Predictions of a model fitted to DFT for real and hypothetical materials

Q: What does ML-r2SCAN+rVV10 give for Nb2Si5B5As3O30 (P21)?
A: The shear modulus is 35.3 GPa.

Q: What does ML-r2SCAN+rVV10 give for Sc4SnSe4 (C2/m)?
A: The shear modulus is 36.3 GPa.

Q: What does ML-DFT-r2SCAN give for La2Al7Sn (P-4m2)?
A: The shear modulus is 25.7 GPa.

Task: estimate the ML-r2SCAN+rVV10 result for Bi2InTe3 (R-3m).
Answer: shear modulus 15.5 GPa

Task: estimate the ML-DFT-PBEsol result for Ru2PtGa4 (I4/mmm).
Answer: shear modulus 79 GPa

Task: estimate the ML-DFT-r2SCAN result for Al4Rh3 (I4/mmm).
Answer: shear modulus 92 GPa

Task: estimate the ML-r2SCAN+rVV10 result for ScHfAsP (I4/mmm).
Answer: shear modulus 82 GPa

Q: What does ML-r2SCAN+rVV10 give for InSn6BiTe6S2 (Immm)?
A: The shear modulus is 27.9 GPa.

Task: estimate the ML-DFT-r2SCAN result for Sc14HfAl (Amm2).
Answer: shear modulus 35.3 GPa

Task: estimate the ML-r2SCAN+rVV10 result for La2CuBiPtSe2 (R-3m).
Answer: shear modulus 23.4 GPa

Task: estimate the ML-DFT-r2SCAN result for BaNi4B (Pnma).
Answer: shear modulus 41.3 GPa

Task: estimate the ML-DFT-r2SCAN result for Y2In3N5 (P3m1).
Answer: shear modulus 58 GPa